Rough figures, taken from calculations and perturbed at random

## 4H-carborundum, P–vacancy defect pair (P_Si–V_Si)
approximate HSE06 results
remark: P_Si–v_Si can rearrange into a lower defect
(0/-) CTL above the VBM: 1.28 eV

## diamond cubic Si (Fd-3m), As on Si's site next to interstitial Si
approximate HSE06 results
remark: As_Si–Si_i(0) has rearranged away from the named sites
(+/0) CTL above the VBM: 0.44 eV

## monoclinic zirconium(IV) oxide (P2_1/c, No. 14), Ca–Nb defect pair (Ca_Zr–Nb_Zr)
approximate HSE06 results
remark: the host may rearrange around Ca_Zr–Nb_Zr(+1)
(+/-) CTL above the VBM: 1.35 eV

## monoclinic hafnium(IV) oxide (P2_1/c, No. 14), Sn–N defect pair (Sn_Hf–N_i)
approximate HSE06 results
(2+/+) CTL above the VBM: 1.49 eV

## monoclinic gallium sesquioxide, Zr–O defect pair (Zr_Ga–O_i)
approximate HSE06 results
(2+/+) CTL above the VBM: 0.82 eV

## ordered Hf0.5Zr0.5O2 (Pc, No. 7), Ga–Y defect pair (Ga_Hf–Y_Zr), long-range-ordered alloy
approximate HSE06 results
remark: the host may rearrange around Ga_Hf–Y_Zr(+1)
(+/0) CTL above the VBM: 0.32 eV

## zincite (zinc monoxide), oxygen divacancy (V_O–V_O)
approximate HSE06 results
remark: v_O–v_O(+4) may not be converged
(4+/2+) CTL above the VBM: 0.66 eV

## α-quartz silicon(IV) oxide (P3_221, No. 154), As–vacancy defect pair (As_Si–V_Si)
approximate HSE06 results
remark: As_Si–v_Si(+1) may not be converged
(+/0) CTL above the VBM: 1.99 eV

## wurtzite aluminium nitride (P6_3mc, No. 186), Si–vacancy defect pair (Si_Al–V_Al)
approximate HSE06 results
(-/2-) CTL above the VBM: 3.07 eV

## 2H-tungsten(IV) selenide (P6_3/mmc, No. 194), P–vacancy defect pair (P_Se–V_W)
approximate HSE06 results
remark: P_Se–v_W(+1) can rearrange into a lower defect; P_Se–v_W(0) can rearrange into a lower defect; P_Se–v_W can rearrange into a lower defect
(+/0) CTL above the VBM: 0.14 eV

## wurtzite gallium mononitride, In–Li defect pair (In_Ga–Li_Ga)
approximate HSE06 results
(+/0) CTL above the VBM: -0.27 eV

## 2H-moly disulfide, O–H defect pair (O_S–H_i)
approximate HSE06 results
(+/0) CTL above the VBM: 1.24 eV

## CuAu-I ordered In0.5Ga0.5As (P-4m2, No. 115), In vacancy (V_In), long-range-ordered alloy
approximate HSE06 results
remark: v_In can rearrange into a lower defect; at or just beyond a band edge in HSE06
(2-/3-) CTL above the VBM: 0.83 eV

## zinc-blende ZnS, Cl–vacancy defect pair (Cl_S–V_S)
approximate HSE06 results
remark: the host may rearrange around Cl_S–v_S(0)
(+/0) CTL above the VBM: 1.64 eV

## zinc-blende indium monophosphide (F-43m, No. 216), Se–Sn defect pair (Se_P–Sn_In)
approximate HSE06 results
(+/0) CTL above the VBM: 1.47 eV

## InGaZnO4 (P2/m), Ga on Zn's site next to N on O's site, an ordered alloy
approximate HSE06 results
(+/0) CTL above the VBM: 0.81 eV

## β-trisilicon tetranitride (P6_3/m, No. 176), B–P defect pair (B_Si–P_Si)
approximate HSE06 results
(+/0) CTL above the VBM: 0.15 eV

## BN (F-43m), O on N's site next to interstitial H
approximate HSE06 results
(2+/0) CTL above the VBM: 2.42 eV

## cassiterite (tin(IV) oxide), Nb–vacancy defect pair (Nb_Sn–V_Sn)
approximate HSE06 results
remark: the host may rearrange around Nb_Sn–v_Sn(0); Nb_Sn–v_Sn can rearrange into a lower defect
(0/2-) CTL above the VBM: 1.74 eV

## rock-salt magnesium monoxide, B–Ti defect pair (B_Mg–Ti_Mg)
approximate HSE06 results
remark: B_Mg–Ti_Mg(-2) has rearranged away from the named sites; the host may rearrange around B_Mg–Ti_Mg(-2); some electrons of B_Mg–Ti_Mg(-2) may be the host's own; B_Mg–Ti_Mg(-3) can rearrange into a lower defect; B_Mg–Ti_Mg(-3) has rearranged away from the named sites; the host may rearrange around B_Mg–Ti_Mg(-3); some electrons of B_Mg–Ti_Mg(-3) may be the host's own; B_Mg–Ti_Mg can rearrange into a lower defect
(2-/3-) CTL above the VBM: 6.29 eV

## bixbyite diindium trioxide, vacancy–H defect pair (V_O–H_i)
approximate HSE06 results
remark: the atom fills the vacancy
(3+/+) CTL above the VBM: 2.17 eV

## cubic diamond (carbon), divacancy (V_C–V_C)
approximate HSE06 results
(2+/+) CTL above the VBM: 0.46 eV

## bixbyite yttrium sesquioxide, F–Si defect pair (F_O–Si_Y)
approximate HSE06 results
(0/-) CTL above the VBM: 5.32 eV

## rhombohedral lanthanum aluminium oxide (R-3c, No. 167), F–vacancy defect pair (F_O–V_La)
approximate HSE06 results
(2+/+) CTL above the VBM: 0.92 eV